KF(100) covered by LuNbO4(010) was studied in ML-r²SCAN+rVV10 with HSE06 band edges, where its E_v(LuNbO4) - E_v(KF) equals 1.6 eV. Within ML-r2SCAN meta-GGA, TiHf12Ge3 (P4/mmm) is found to have a plasma energy of 2.8 eV. Within ML-HSE06 hybrid DFT, SrPtW (P2/m) is found to have a predicted band gap of 0.0 eV. A V_Fr center in Fr2HgPo2 (C2/m) (in the growth limit that most favours this defect) was studied in ML-r²SCAN+rVV10 with HSE06 band edges (remark: further charges may be stable), where its formation energy (E_F = E_g/2) equals 0.8 eV. amorphous Al19.5Si16.5La1.5O58.8N3.8 was studied in an ML model of a learned potential, where its ρ equals 2.8 g cm⁻³. InSiAsO6 (P-31c) was studied in ML-r²SCAN+rVV10, averaged at 300 K, where its average hole effective mass equals 5 m0. the Cu3MgO4(101) surface (R-3m) was studied in ML-r2SCAN meta-GGA, where its VBM depth below vacuum equals 4.8 eV. Within ML-r²SCAN+rVV10 with HSE06 band edges, RuAl(110) on LaOCl(001) (matlockite structure) is found to have a Schottky barrier Φ_n of 1.7 eV. Within ML-r²SCAN on a learned potential's paths, N diffusion via vacancies in YN (Fm-3m) (path: the easiest) is found to have a diffusion barrier of 2.6 eV. Within ML-r2SCAN meta-GGA, Zn3(AsO4)2 (R3) is found to have a static dielectric constant κ of 9. Within ML-r2SCAN meta-GGA, ScPt7P2 (I4/mmm) is found to have a bulk modulus B of 221 GPa. amorphous Sn20.8Bi11.1In3.9O64.2 was studied in ML-r²SCAN+rVV10 (remark: a learned potential made the glass), where its Young's modulus E equals 90 GPa. Ca4HfSi3 (P4_2/n) was studied in ML-r2SCAN meta-GGA, where its rigidity modulus equals 29 GPa. Within ML-r²SCAN+U, CrGe2F6 (Pca2_1) is found to have a predicted band gap of 2.6 eV. Ni3ZnInMg (P-6m2) was studied in ML-r2SCAN meta-GGA, where its bulk resistivity at room temperature equals 9 uOhm cm. Within ML-r2SCAN meta-GGA, La4Ta2IrPt9Rh4 (Aea2) (remark: without LO-TO splitting) is found to have a maximum zone-center phonon frequency (no LO-TO splitting) of 245 cm⁻¹. Within ML-r2SCAN meta-GGA, AgIrZnS2 (P4/mmm) is found to have a rigidity modulus of 34 GPa. the Dy8SnBi7As8(001) surface (Pmm2) was studied in ML-r2SCAN meta-GGA, where its H adsorption energy (r2SCAN) equals -0.1 eV. Within ML-HSE06 + spin-orbit coupling, AlAs0.9375P0.0625/Al0.6875Ga0.3125As0.9375P0.0625 on GaAs(110) (remark: this method failed a lab check) is found to have an E_c(Al0.6875Ga0.3125As0.9375P0.0625) - E_c(AlAs0.9375P0.0625) of 0.2 eV. A dilute Fe solute in Ag (Fm-3m) was studied in ML-r2SCAN meta-GGA, where its dissolution energy from the elemental solute equals 1.2 eV. Within ML-PBE0, a N_O center in Lu2O3 (P-3m1) (remark: further charges may be stable) is found to have a (0/1-) level relative to the valence band maximum of 2.3 eV. C2/m HgCdO2(100) on C2/c Ta2O5(111) was studied in ML-r²SCAN+rVV10 with HSE06 band edges, where its E_v(HgCdO2) - E_v(Ta2O5) equals 0.8 eV. A neutral Pd vacancy in Mn7Pd9 (I4/mmm) (Pd-rich) was studied in ML-r2SCAN meta-GGA, where its defect formation enthalpy ΔH_f equals 1.8 eV. the AgCrP2Se6(011) surface (C2/c) was studied in ML-r2SCAN meta-GGA, where its VBM depth below vacuum equals 5.5 eV. MgCl2·H2O (Pnma) was studied in ML-r²SCAN+rVV10, where its effective hole mass equals 2.8 m0. Interstitial Si in SiO2 (Pbca) was studied in ML-r²SCAN with HSE06 band edges (remark: further charges may be stable), where its (1+/0) level relative to the valence band maximum equals 5.0 eV. Within ML-DFT-LDA, a neutral V_Li center in Li3GeS2 (P2/m) (Li-rich conditions) is found to have a defect formation enthalpy ΔH_f of 2.0 eV. Within an ML model of a dielectric-dependent hybrid + spin-orbit coupling, β-AlGaO3/β-Ga2O3, (−201) orientation, at the in-plane lattice constant of β-AlIn0.25Ga0.75O3 (remark: this method failed a lab check) is found to have an E_v(β-AlGaO3) - E_v(β-Ga2O3) of -0.2 eV. Within ML-r²SCAN+rVV10 with HSE06 band edges, P4/nmm NdSF(001) on Fddd Lu2Te3(001) (remark: 4f levels left out) is found to have an E_v(NdSF) - E_v(Lu2Te3) of -2.1 eV. Within ML-r²SCAN+U, the Ba5La8Mn4O21(121) surface (I4/m) is found to have a VBM depth below vacuum of 3.2 eV. A V_Na center in CsNa(SH)2 (P-1) was studied in ML-r²SCAN with HSE06 band edges (remark: further charges may be stable), where its (0/1-) level relative to the valence band maximum equals 1.5 eV. Rh3PtGe4 (Pm) was studied in ML-r2SCAN meta-GGA, where its bulk modulus B equals 170 GPa.